- Ga(010) on MoO3(100) (molybdite structure): ML-r²SCAN+rVV10 with HSE06 band edges n-type SBH 0.28 eV
- Ba5La5Sc6Al9O35 (P-4n2): ML-r²SCAN m_h 3.8 m_e
- GaAs(110)/VSi2 interface: ML-r²SCAN interfacial energy per unit area (γ_int) 1.65 J/m^2
- MgRh2W (P4/mmm): ML-r²SCAN B_0 195 GPa
- amorphous Zr81Se10Te9 oxide: ML-r²SCAN+rVV10 (remark: a learned potential made the glass) energy of formation from the elements -3.20 eV/atom
- CdGe6Te7 (Cm): ML-r²SCAN+rVV10 (remark: without LO-TO splitting) highest Γ-point phonon frequency 174 1/cm
- Ba3CaO4 (Cccm), La incorporated on the Ca sublattice (La_Ca): ML-r²SCAN with HSE06 band edges (remark: further charges may be stable) (+1/0) donor level above the valence band 3.53 eV
- ZnTe/AlAs1−xSbx (x = 0.5) heterostructure on a (001) GaSb substrate: ML-HSE06 + spin-orbit coupling (remark: this method failed a lab check) VBM of ZnTe relative to AlAs0.5Sb0.5 -0.16 eV
- PtSc (P6_3/mmc), (11-20) surface: ML-RPBE RPBE ΔE_ads(*Cl) -2.18 eV
- a-HfO2 with a crystalline Ag3Zr metal gate: ML-r²SCAN (remark: a learned potential made the glass) unrelaxed W_ad 2.35 J/m^2
- Ca3Ag on amorphous Al2O3: ML-r²SCAN (remark: a learned potential made the glass) unrelaxed W_ad 2.62 J/m^2
- GdRuO4 (C2/c): ML-PBEsol+U electronic dielectric constant 9.1
- Ca2PbS3 (Cmcm): ML-r²SCAN r2SCAN high-frequency relative permittivity 7.13
- amorphous Ho2O3 on InGaP2: ML-r²SCAN with hybrid band edges (remark: a learned potential made the glass; this method failed a lab check; 4f levels left out) CBO (Ho2O3 relative to InGaP2) 1.55 eV
- SnSbTeSI (R-3m): ML-r²SCAN+rVV10 m_h 0.44 m_e
- Li2SrCa2Ge2Te4O2 (R-3m): ML-r²SCAN+rVV10 static relative permittivity 48.2
- ZrNi3(10-10)/SnO(001) Schottky contact: ML-r²SCAN+rVV10 with HSE06 band edges (remark: this method failed a lab check) n-type SBH -0.05 eV
- Al0.61Ca0.39O1.31 glass: ML-r²SCAN with HSE06's shift (remark: a learned potential made the glass; this method failed a lab check) estimated optical band gap (Tauc) 5.38 eV
- Al2GeO4 (Ama2), neutral Al vacancy (V_Al), Al-rich: ML-r²SCAN formation energy 10.79 eV
- Cs4Cu3F10 (C2): ML-r²SCAN conduction-band effective mass 15.0 m_e
- MgBr2(0001) grown on NdSe2(100): ML-r²SCAN+rVV10 (remark: this method failed a lab check) interface separation energy 0.21 J/m^2
- SrAg2V4O12 (P4/nbm): ML-r²SCAN estimated energy band gap 2.08 eV
- amorphous Al0.7Be0.3O0.98N0.25 on GaN: ML-r²SCAN with hybrid band edges (remark: a learned potential made the glass; this method failed a lab check) CBO (Al0.7Be0.3O0.98N0.25 relative to GaN) 2.34 eV
- Cu2FeYO4 (P-3m1): ML-r²SCAN+U conduction-band effective mass 8.6 m_e